Machine-learning estimates, not calculations

{"compound": "NbSe2(0001)/Zr5Te4(110) interface", "method": "surrogate r2SCAN+rVV10", "work of separation (WoS) [J m⁻²]": 1.03}
{"compound": "Fm-3m NaCl(110) on P-3m1 CaI2(0001)", "method": "surrogate r2SCAN+rVV10", "work of separation (WoS) [J m⁻²]": 0.18}